A fitted model's guesses.

With ML-HSE06 hybrid DFT, we obtain for LaTl2B3O9 [C2/m] an electronic permittivity of 3.9.
With ML-r2SCAN+rVV10 with HSE06 band edges, we obtain for a film of TaON(100) on SrMoO4(101) a valence offset (film less substrate) of 1.0 eV.
Calculations on amorphous Si69Sr31 oxynitride with 21% N with ML-r2SCAN meta-GGA (remark: a learned potential made the glass) yield a predicted gap with tail states of 3.5 eV.
Calculations on the AlAs(111)A/NaTmS2(0001) interface with ML-r2SCAN+rVV10 (remark: this method failed a lab check) yield a work of separation of 0.7 J/m².
Calculations on Mg5SnCl12 [P-1] with ML-r2SCAN+rVV10 yield a mean electron effective mass of 1.6 electron masses.
With ML-r2SCAN+rVV10, we obtain for amorphous Ga34In33Ta19Co14 oxide (remark: a learned potential made the glass) a formation energy of -2.2 eV/atom.
Calculations on the (133) surface of Ti3AlSi5 [Cmcm] with ML-r2SCAN meta-GGA yield a surface energy of 1.8 J/m².
With ML-r2SCAN meta-GGA, we obtain for LiTaIr2 [Fm-3m] a mean linear thermal expansion at 300 K of 7 ppm/K.
Calculations on LaYO3 [Pnma] with ML-PBE0 yield a formation energy of -3.6 eV per atom.
With an ML model of the study of adsorption in HSE06+D4 (starting from r2SCAN's structures), we obtain for a (100)-oriented surface of monoclinic CoC2O4·2H2O an adsorption energy of O by HSE06+D4 of 3.1 eV.
With ML-r2SCAN meta-GGA, we obtain for Zr5Sc5CrRhN9 [R-3m] a shear modulus of 138 GPa.
Calculations on NaPtGa2Al4 [P4/mmm] with ML-GGA-PBEsol yield a resistivity at 300 K of 11 μΩ cm.
Calculations on Li3TiV2O6 [C2/m] with ML-HSE06 hybrid DFT yield a predicted band gap of 1.1 eV.
With ML-HSE06 hybrid DFT, we obtain for Cs2Sc2HfSe6 [C2/m] a predicted band gap of 2.0 eV.
Calculations on TmZrIn3Cu3Sn [P2_1] with ML-r2SCAN meta-GGA (remark: 4f levels left out) yield a predicted band gap of 0.0 eV.
Calculations on a vanadium atom occupying a Zr lattice site in Sr6CaZr(BO3)6 [R-3] with ML-r2SCAN with HSE06 band edges (remark: further charges may be stable) yield a transition level above valence band (0/-1) of 2.9 eV.
Calculations on Y2Ag3SnS6 [C2/m] with ML-r2SCAN meta-GGA yield a plasma frequency of 1.8 eV.
Calculations on Sr2MgNi3As4 [P-4m2] with ML-r2SCAN meta-GGA yield a predicted band gap of 0.0 eV.
Calculations on La2Sc9BiB12Se36 [P21/c] with ML-HSE06 hybrid DFT yield a predicted band gap of 2.2 eV.
With ML-r2SCAN+rVV10, we obtain for the Co2FeAl(100)/hexagonal MoTe2(0001) interface (remark: this method failed a lab check) a work of separation of 1.4 J/m².
Calculations on Na3Mg4CdOF11 [Pm] with ML-r2SCAN+rVV10 yield a hole mass of 7 m_e.
Calculations on La3Ir4Si2 [P-62m] with ML-r2SCAN meta-GGA (remark: without LO-TO splitting) yield a highest zone-center phonon frequency of 353 cm⁻¹.
With ML-r2SCAN meta-GGA, we obtain for a (20-21)-oriented surface of ScTe [P6_3/mmc] a work function of 3.2 eV.
Calculations on Lu2Ni2O7 [C2/m] with ML-r2SCANh (remark: without LO-TO splitting) yield a highest zone-center phonon frequency of 842 cm⁻¹.
With ML-r2SCAN on a learned potential's paths, we obtain for Sc migration by the interstitial mechanism in Sc3Ga5O12 [P-1] (charge: 1, path: the easiest) a migration barrier of 1.6 eV.
Calculations on a (110)-oriented surface of Si8BiAs7 [F-43m] with ML-RPBE yield an adsorption energy of S by RPBE of -0.8 eV.
With an ML model of a dielectric-dependent hybrid + spin-orbit coupling, we obtain for the SrZr0.5Sn0.5O3–CaHf0.25Ti0.75O3 heterointerface on PbHfO3(001) (remark: this method failed a lab check) a hole barrier from the first layer into the second of -0.7 eV.
With ML-r2SCAN+rVV10 with HSE06 band edges, we obtain for the Au(110)/ZnAl2Se4(100) contact (remark: this method failed a lab check) an electron barrier of 1.7 eV.
Calculations on S on As's site in Cs2As6Te [P1] (in the growth that favours it most) with ML-r2SCAN with HSE06 band edges (remark: further charges may be stable) yield a formation energy with Fermi level in mid gap of 1.2 eV.
With ML-r2SCAN+U+rVV10 on a learned potential's paths, we obtain for Cl vacancy migration in Rb2NaCoCl6 [Immm] (ion charge: -1, path: the easiest) a migration barrier of 0.6 eV.
Calculations on a-Ga14As17S69 (at.%) with ML-r2SCAN+D3 (remark: a learned potential made the glass) yield a predicted gap without tail states of 1.8 eV.
With ML-r2SCAN with hybrid band edges, we obtain for the a-Ca2B2O5–single-layer MoS2 interface (remark: a learned potential made the glass; this method failed a lab check) an electron barrier of 3.6 eV.